V2AlC (0001) grown on Ti2O3 (11-20), lattice match 4 / ML-r2SCAN+rVV10 (remark: this method failed a lab check) / work of separation 3.21 J/m²
Ti3AlC2 (0001) grown on ZnPtF6 (11-20) / ML-r2SCAN+rVV10 (remark: this method failed a lab check) / work of separation 6.60 J/m²